ML-r²SCAN predicts that PtAg3Au12 [P4/mmm] has a V/N of 17 Å^3/atom. ML-r²SCAN+rVV10 gives Mg3ZnSe4 [Pmm2] (at 300 K) a volumetric heat capacity at constant volume of 1.5 MJ/(m³ K).